Formula, Space group, Method, Estimated bandgap energy [eV]
In2IrBe, F-43m, ML-r²SCAN, 0.00
Tl3GdBr6, "P63/m, hexagonal", ML-r²SCAN, 3.02
SrMnAs2O7, "P21/c, monoclinic", ML-r2SCAN+U, 2.67
H13C17SBr2NO, "P-1, triclinic", ML-r2SCAN+rVV10, 2.56